At the ML-DFT-r2SCAN level, orthorhombic Ga9 Ir3 Sc2(001) surface (Cmcm, orthorhombic) shows a work function Φ of 4.20 eV.
At the ML-r2SCAN+rVV10 level, triclinic C14H15ClN4O (P-1, triclinic) shows a bulk modulus K of 13.2 GPa.
According to ML-r2SCAN+rVV10, orthorhombic Ag3 Sc1 Si1 Te5(100) surface (Cmc2_1, orthorhombic) has an ionization potential (IP) of 5.21 eV.
According to ML-r2SCAN+rVV10, tetragonal Al1 In1 Sr1 Te4 (P4/nbm, tetragonal) has a modulus of rigidity (G) of 16.3 GPa.
According to ML-DFT-r2SCAN, monoclinic SrH16C20 (P2/c, monoclinic) has a hole mass of 2.47 m_e.
According to ML-r2SCANh, orthorhombic Ca3 Ir1 O5 (Pnma, orthorhombic) has a formation energy per atom of -2.42 eV atom⁻¹.
According to ML-r2SCAN+rVV10, 1L MoSi2N4/ZrTe2 has a work of separation without relaxation of 0.28 J/m².
At the ML-r2SCAN+rVV10 with HSE06 band edges level, fluorite CaF2 (110) on a cubic AgSbF6 (100) substrate shows a valence-band edge of CaF2 above that of AgSbF6 of -1.30 eV.
At the ML model of a learned potential level, amorphous Si–Sb–S (25 at.% Si, 29 at.% Sb and 46 at.% S) shows a mass density ρ_m of 3.02 g cm⁻³.
According to ML-r2SCAN+rVV10 with HSE06 band edges, tetragonal La2O2Te (103) on an orthorhombic K2PtS2 (011) substrate has a valence-band edge of La2O2Te above that of K2PtS2 of 0.51 eV.
According to ML-DFT-r2SCAN, amorphous B58Si33Al9 oxynitride with 36% N (remark: a learned potential made the glass) has a static dielectric constant of 4.72.
According to ML-DFT-r2SCAN, triclinic Ca7 Cu1 Er8 O16(111) surface (P1, triclinic) has a specific surface energy of 1.00 J/m².
At the ML model of a dielectric-dependent hybrid + spin-orbit coupling level, the KSb0.75Nb0.25O3/PbTi0.25Hf0.75O3 heterojunction grown on SrHf0.75Ti0.25O3(001) (remark: this method failed a lab check) shows a valence-band edge of KNb0.25Sb0.75O3 above that of PbHf0.75Ti0.25O3 of -1.28 eV.
According to ML-r2SCAN+rVV10, amorphous Zr49C32Si19 oxynitride with 25% N (remark: a learned potential made the glass) has a formation energy per atom of -2.60 eV atom⁻¹.
At the ML-DFT-HSE06 level, ScV2AsN2 (P-1) shows a predicted energy gap of 0.00 eV.
At the ML-DFT-HSE06 level, triclinic B7 Ga1 Lu4 O24 Sc4 (P-1, triclinic) shows an ε_s of 12.6.
According to ML-HSE06 + spin-orbit coupling, ZnS0.125Te0.875/In0.75Ga0.25As0.5625P0.4375 on InP(001) (remark: this method failed a lab check) has a conduction-band edge of In0.75Ga0.25As0.5625P0.4375 above that of ZnS0.125Te0.875 of -1.14 eV.
At the ML-DFT-HSE06 level, trigonal Li1 Na1 S2 Zn1 (P3m1, trigonal) shows a formation energy per atom of -1.18 eV atom⁻¹.
At the ML-DFT-r2SCAN level, Y3Co6Ni2Pd (P1) shows a predicted energy gap of 0.00 eV.
At the ML-r2SCAN+rVV10 level, a stack of two FeOCl monolayers (remark: this method failed a lab check) shows a W_sep of 0.222 J/m².
At the ML-DFT-r2SCAN level, monoclinic Cu3 Li1 O6 Ru2 (C2/m, monoclinic) shows a formation energy per atom of -1.05 eV atom⁻¹.
According to ML-DFT-r2SCAN, In and Ni on each other's sites in Ca3Ni2In3 (P-62m) (charge: 0) has an energy cost of swapping two nearby atoms of 0.98 eV.
At the ML-r2SCAN with HSE06's shift level, amorphous La0.52Nb0.33Si0.15Ox (remark: a learned potential made the glass; this method failed a lab check) shows a predicted Tauc gap of 4.74 eV.
At the ML-r2SCAN+rVV10 level, amorphous TiScOx (Ti:Sc = 87:13) (remark: a learned potential made the glass) shows a material density of 3.93 g cm⁻³.